Learned estimates of DFT results for possibly hypothetical materials (not first-principles results)

Q: What does ML-r2SCAN+rVV10 give for amorphous Cu74Y13Ge13 oxynitride with 5% N (remark: a learned potential made the glass)?
A: The formation energy relative to the pure elements is -1.6 eV per atom.

Q: What does ML-r2SCAN+rVV10 give for amorphous Nb50Na33Sr17 oxide (remark: a learned potential made the glass)?
A: The formation energy relative to the pure elements is -2.8 eV per atom.

Q: What does ML-r²SCAN give for amorphous Fe53Ni28Ti12P7 (remark: a learned potential made the glass)?
A: The formation energy relative to the pure elements is -0.1 eV per atom.

Task: estimate the ML-r2SCAN+rVV10 result for amorphous Si₀.₅₇Al₀.₂₈Y₀.₀₈Nb₀.₀₇O₁.₃₄₉N₀.₃₃₇ (remark: a learned potential made the glass).
Answer: formation energy relative to the pure elements -2.7 eV per atom

Q: What does ML-r2SCAN+rVV10 give for amorphous Si₅₅H₃₇C₈ (2.501 g/cm3) (remark: a learned potential made the glass)?
A: The formation energy relative to the pure elements is 0.2 eV per atom.

Task: estimate the ML-r2SCAN+rVV10 result for amorphous Hf63Sr37 oxide (remark: a learned potential made the glass).
Answer: formation energy relative to the pure elements -3.6 eV per atom

Task: estimate the ML-r2SCAN+rVV10 result for amorphous 46Al₂O₃-33.6HfO₂-20.4TiO₂ (mol%) (remark: a learned potential made the glass).
Answer: formation energy relative to the pure elements -3.4 eV per atom

Task: estimate the ML-r²SCAN result for In₈₁Si₁₉ glass (remark: a learned potential made the glass).
Answer: formation energy relative to the pure elements 0.1 eV per atom

Q: What does ML-r2SCAN+rVV10 give for amorphous In55Si12Se33 (remark: a learned potential made the glass)?
A: The formation energy relative to the pure elements is -0.3 eV per atom.

Q: What does ML-r2SCAN+rVV10 give for amorphous Co92Nb8 oxide (remark: a learned potential made the glass)?
A: The formation energy relative to the pure elements is -1.7 eV per atom.

Task: estimate the ML-r2SCAN+rVV10 result for amorphous Hf82Au18 oxynitride with 22% N (remark: a learned potential made the glass).
Answer: formation energy relative to the pure elements -3.0 eV per atom

Task: estimate the ML-r2SCAN+rVV10 result for amorphous 93SnO₂-7Al₂O₃ (mol%) (remark: a learned potential made the glass).
Answer: formation energy relative to the pure elements -1.9 eV per atom

Task: estimate the ML-r2SCAN+rVV10 result for amorphous 64ZnO-25GeO₂-11MgO (mol%) (remark: a learned potential made the glass).
Answer: formation energy relative to the pure elements -1.8 eV per atom

Q: What does ML-r2SCAN+rVV10 give for amorphous C₃₉H₆₁ (1.715 g/cm3) (remark: a learned potential made the glass)?
A: The formation energy relative to the pure elements is -0.1 eV per atom.

Q: What does ML-r2SCAN+rVV10 give for amorphous 52HfO₂-36ZrO₂-12SiO₂ (mol%) (remark: a learned potential made the glass)?
A: The formation energy relative to the pure elements is -3.6 eV per atom.

Task: estimate the ML-r2SCAN+rVV10 result for amorphous Fe₉₇H₃ (2.745 g/cm3) (remark: a learned potential made the glass).
Answer: formation energy relative to the pure elements 0.3 eV per atom